Estimates, from a fitted model

Columns: ML-estimated Young's modulus [GPa]; ML-estimated Debye temperature Θ_D [kelvins]; ML-estimated thermal conductivity [W/(cm K)]
Mn1 Si1 V2 = 250 551 0.18
Ta1 Te1 = 73 183 0.062
Ag13 Cd3 Cs2 In3 Se15 = 37 159 0.0027
TiHf0.3Zr0.7CN = 450 719 0.29
Ni4Sb8.11Sn3.89 = 100 239 0.24
C4 Hf2 O1 V3 = 350 552 0.16
C5 Cr1 Er1 Hf1 Nb1 Ti1 = 370 562 0.11
Hf0.043Ta0.387Ti0.36V0.21C = 500 669 0.17
Bi0.05Sb1.95Te3 = 47 164 0.013
CaCr2Ge2 = 110 331 0.041
Fe3 Rh4 Sb1 = 180 319 0.26
Al1 Mn1 Ru2 = 290 443 0.18
Co0.5Fe0.5NiGe = 170 347 0.09
Cu2Ga0.04Ge0.96Se3 = 56 242 0.016
Ca4 Co1 Li1 Si4 Sr2 = 73 334 0.016
Cs4 Ir1 O4 (I4/m, No. 87) = 31 154 0.009
Mg1 Si2 = 80 462 0.15
Sb8 Zr7 = 140 298 0.079
Ni1 Ti1 V1 = 160 396 0.08
Mn1 O2 Pd1 = 140 392 0.37
HNiIO = 43 206 0.037
Al1 Fe3 N1 = 330 583 0.13
B2 Mn2 Pb1 (Cmmm, No. 65) = 170 372 0.11
Ta0.33Fe0.405Ru0.045Al0.22 = 280 401 0.09
Zr3Si0.32Ge0.68C2 = 280 559 0.23
C3 Nb1 W1 Y1 = 390 566 0.14
Au2 Zr3 = 130 248 0.17
Hf0.1Ti0.9 = 120 342 0.16
Au11 Si19 = 120 290 0.21
Ta0.99Re0.01 = 180 255 0.51
calcium dichromate = 40 309 0.029
NbFMo (Im-3m) = 210 387 0.25